# Neural-network predictions for real and hypothetical materials (not simulated directly)

[an ML model of a dielectric-dependent hybrid+SOC] CaSnO₃–NaSbO₃ heterointerface on SrTiO₃(001) (remark: this method failed a lab check): ΔEc (NaSbO₃ relative to CaSnO₃) = -1.99 eV